Estimated by a model fitted to DFT

| Compound | Symmetry | Case | Theory | Remark | Result |
|---|---|---|---|---|---|
| monoclinic HfO2 | P21/c | 1NN complex of substitutional Mn on the Hf site with the Hf monovacancy | estimated HSE06 | - | energy released by the reaction Mn_Hf(-1) + v_Hf(-4) → Mn_Hf–v_Hf(-5) -0.42 eV |
| 4H-SiC | P63mc | Bi on C's site next to Zn on Si's site | ML-HSE06 | shallow levels aren't counted | transition level above valence band (+2/+1) 0.1 eV |